Estimates for ideal, clean interfaces

formula; theory; remark; work of separation [J/m²]
tetragonal Ca4P2O (001) with a cubic LiF (100) overlayer; ML-r²SCAN+rVV10; -; 0.49
orthorhombic Cu3AsS4 (110) with a cubic Nb (110) overlayer; ML-r²SCAN+rVV10; this method failed a lab check: work of separation; 3.27
tetragonal InGaSb2 (100) [zincblende (110)] with an orthorhombic La2TiO5 (001) overlayer; ML-r²SCAN+rVV10; -; 0.68
C2/m HgCdO2(100) on P42/mnm MnF2(110); ML-r²SCAN+rVV10; -; 0.75
cubic CuI (111)A with a TaN (10-10) (P-6m2) overlayer; ML-r²SCAN+rVV10; this method failed a lab check: work of separation; 0.5
tetragonal Sr4As2O (110) with a cubic ErNiSb (110) overlayer; ML-r²SCAN+rVV10; -; 0.99
orthorhombic ZrPtGe (100) with a monoclinic HfTe3 (001) overlayer; ML-r²SCAN+rVV10; -; 2.29
Cu3Au(111) on MgWO4(010) (wolframite structure); ML-r²SCAN+rVV10; this method failed a lab check: a work of adhesion's change between two substrates; 0.67
hexagonal BaAgP (0001) with an orthorhombic BeSiN2 (010) overlayer; ML-r²SCAN+rVV10; -; 0.74
Hf(0001) on Al2SiO5(001) (andalusite structure); ML-r²SCAN+rVV10; this method failed a lab check: a work of adhesion's change between two substrates; 2.04
trigonal PtTe2 (0001) with a W (110) (Im-3m) overlayer; ML-r²SCAN+rVV10; -; 2.07
In(101) on MoSi2(001) (molybdenum disilicide structure); ML-r²SCAN+rVV10; this method has passed no lab check, and failed one on pairs that react; 1.65
Fm-3m Pt(110) on Fm-3m VN(100); ML-r²SCAN+rVV10; -; 2.7
orthorhombic TcP3 (100) with a cubic Rh (100) overlayer; ML-r²SCAN+rVV10; this method failed a lab check: work of separation; 4.25
orthorhombic ScAlO3 (100) with a cubic In2O3 (110) overlayer; ML-r²SCAN+rVV10; -; 1.91
P4/mmm TiAl(101) on R3m GeTe(11-20); ML-r²SCAN+rVV10; this method failed a lab check: work of separation; 1.73
TiSi2 (001) (Cmcm) with a hexagonal LiPd (10-10) overlayer; ML-r²SCAN+rVV10; -; 3.17
hexagonal CuS (0001) with a cubic ScAs (100) overlayer; ML-r²SCAN+rVV10; -; 1.11
Fm-3m Ni(100) on R-3m NaInS2(10-14); ML-r²SCAN+rVV10; this method failed a lab check: work of separation; 1.92
tetragonal NbIr (100) with an orthorhombic HfTe5 (010) overlayer; ML-r²SCAN+rVV10; -; 1.98
cubic Pd (100) with a tetragonal Ta2Si (211) overlayer; ML-r²SCAN+rVV10; -; 4.86
hexagonal Ru2B3 (10-10) with a hexagonal Cr2AlC (10-10) overlayer; ML-r²SCAN+rVV10; -; 3.65
orthorhombic HfTe5 (021) with a rhombohedral MoB2 (10-11) overlayer; ML-r²SCAN+rVV10; -; 1.95
hexagonal Pd2Ge (10-10) with a hexagonal Be (0001) overlayer; ML-r²SCAN+rVV10; -; 2.98